# Neural-network predictions for real and hypothetical materials (not simulated directly)

crystal & symmetry & theory & shear modulus G [GPa] \\
\hline
rhombohedral Cd2Ni3O5 & R-3m, No. 166 & ML-r²SCAN+rVV10 & 72 \\
orthorhombic Sc3Cu2Ho3 & Cmcm, No. 63 & ML-r2SCAN & 23.1 \\
HfO(NO3)2 & P21/m & ML-r²SCAN+rVV10 & 13.3 \\
rhombohedral CuCoSrIn & R3m, No. 160 & ML-r²SCAN+rVV10 & 25.3 \\
Pt2Au7 & P-62m & ML-r2SCAN & 26.9 \\
monoclinic Mg3Sr2Si4 & C2/m, No. 12 & ML-r2SCAN & 40.3 \\
hexagonal Al4TiO8 & P63/mmc, No. 194 & ML-r2SCAN & 115 \\
Ag8Mo8O27 & R3m & ML-r2SCAN & 22.2 \\
monoclinic Ga5Zn6 & C2/m, No. 12 & ML-PBEsol & 20.8 \\
triclinic Ba2TiO9P2 & P1, No. 1 & ML-r2SCAN & 35.8 \\
Cu3FeIr2 & Cmmm & ML-r2SCAN & 82 \\
monoclinic Ir2Sn5 & C2/c, No. 15 & ML-r2SCAN & 43.3 \\
Al6Ga9Ni15Se5 & Ia-3d & ML-r2SCAN & 42.8 \\
trigonal Rh3NiMn4 & P-3, No. 147 & ML-r2SCAN & 82 \\
hexagonal Al6Pd4Sr & P-6m2, No. 187 & ML-r2SCAN & 45.7 \\
orthorhombic Al4IrLa & Pmma, No. 51 & ML-r2SCAN & 63 \\
trigonal AuInNb8Hf4N3 & P-3m1, No. 164 & ML-r2SCAN & 81 \\
rhombohedral BeLa3Si4 & R-3m, No. 166 & ML-PBEsol & 56 \\
orthorhombic CuHAsO3·2H2O & P212121, No. 19 & ML-r2SCAN & 19.1 \\
tetragonal Ga3NiLa & I-4m2, No. 119 & ML-r2SCAN & 45.9 \\
ZrTi2NiIr2Co3 & P2 & ML-r2SCAN & 87 \\
monoclinic Al2RhSi2 & C2/m, No. 12 & ML-r2SCAN & 49.0 \\
triclinic BeSiO3 & P-1, No. 2 & ML-r2SCAN & 74 \\
Ni5Te5As3P2 & R3m & ML-r²SCAN+rVV10 & 28.4 \\
orthorhombic ZnBaH4 & Pnma, No. 62 & ML-r2SCAN & 18.7 \\
Y10OF19 & Amm2 & ML-r²SCAN+U & 41.4 \\
trigonal Tl2RbI3 & P-3m1, No. 164 & ML-r2SCAN & 5.7 \\
C10H12Cl2N2Si & C2/c & ML-r²SCAN+rVV10 & 4.76 \\
tetragonal BiSn8In2Sb4 & P4/nmm, No. 129 & ML-r2SCAN & 19.0 \\
tetragonal Ir16Ni2CuFe9Mn8 & P4/mmm, No. 123 & ML-r2SCAN & 124 \\
rhombohedral Pt10RuTi2ScHf2 & R-3m, No. 166 & ML-r2SCAN & 98 \\
monoclinic InY6P2Se3 & C2/m, No. 12 & ML-PBEsol & 46.6 \\